O₆PbSn₂ (C2/m), neutral lead vacancy defect, Pb-rich growth conditions by ML-r²SCAN => E_f 8.48 eV
Ca2Cd2TeSe3 (P-1), neutral Se vacancy, Se-rich by ML-r2SCAN+rVV10 => E_f 3.22 eV
Cu₂O₄V (Imma), neutral oxygen vacancy defect, O-rich growth conditions by ML-r²SCAN => E_f 2.74 eV
Cu3GeO2(AsO4)2 (Cc), neutral As vacancy, As-rich by ML-r²SCAN => E_f 7.69 eV
Cd₂P₄SiSn (I-4), neutral cadmium vacancy defect, Cd-rich growth conditions by ML-r²SCAN => E_f 3.20 eV
LaAuO2 (R-3m), neutral O vacancy, O-rich by ML-r²SCAN => E_f 4.23 eV
LiAgS4O14 (P-1), neutral O vacancy, O-rich by ML-r²SCAN => E_f 0.96 eV
palmierite-type strontium orthovanadate, neutral oxygen vacancy defect, O-rich growth conditions by ML-r2SCAN+U => E_f 5.42 eV
Nb₆Pd₇ (R-3m), neutral niobium vacancy defect, Nb-rich growth conditions by ML-r²SCAN => E_f 1.96 eV
O₁₁S₃Te₂ (P2₁/c), neutral tellurium vacancy defect, Te-rich growth conditions by ML-r²SCAN => E_f 4.95 eV
CaPtIn (Pnma), neutral Ca vacancy, Ca-rich by ML-r²SCAN => E_f 2.98 eV
AuCuHg₂Te₄ (Pmn2₁), neutral copper vacancy defect, Cu-rich growth conditions by ML-r2SCAN+rVV10 => E_f 0.65 eV
In₂IrSr₆ (P2₁/c), neutral indium vacancy defect, In-rich growth conditions by ML-r²SCAN => E_f 1.33 eV
BaFe₄O₇ (P6₃/m), neutral barium vacancy defect, Ba-rich growth conditions by ML-r2SCAN+U => E_f 8.86 eV
Li₃SbSe₃ (P2₁3), neutral selenium vacancy defect, Se-rich growth conditions by ML-r2SCAN+rVV10 => E_f 2.20 eV
SrAg2InGa (Imm2), neutral Sr vacancy, Sr-rich by ML-r²SCAN => E_f 3.07 eV